# Approximate values from a learned model for materials that may not exist (not first-principles results)

AgAlSe₂ (110) [I4̄2d]/Rb₂P₃ (001) [Fmmm] interface | ML-r²SCAN+rVV10 (remark: this method failed a lab check) | ideal work of separation 0.29 J/m²
SrIr3Al2 (P6/mmm), (0001) surface | ML-DFT (r2SCAN) | electron work function 3.54 eV
CdSe (P42/mnm), (100) surface | ML-r²SCAN+rVV10 | ionization potential 6.09 eV
K₀.₅Na₀.₅Ta₀.₂₅Nb₀.₇₅O₃/BaGeO₃ heterojunction grown on KTaO₃(001) | an ML model of a dielectric-dependent hybrid+SOC (remark: this method failed a lab check) | conduction band offset ΔEc (positive if lower in K₀.₅Na₀.₅Ta₀.₂₅Nb₀.₇₅O₃) -1.29 eV
orthorhombic NiCr₂O₇ (Pmc2₁, #26) | ML-DFT (r2SCAN) | modulus of rigidity 19.0 GPa
melt-quenched amorphous Y0.63Na0.22Al0.15O1.046N0.156 | ML-r²SCAN+rVV10 (remark: a learned potential made the glass) | ρ 4.44 g/cm³
tetragonal Si₅AgBSe₆S₆ (P4/n, #85) | ML-DFT (r2SCAN) | hole mass 2.69 m0
interface between NiSi₂ and AlGaN₂ (0001) | ML-r²SCAN with HSE06 band edges (remark: this method failed a lab check) | electron barrier height 1.35 eV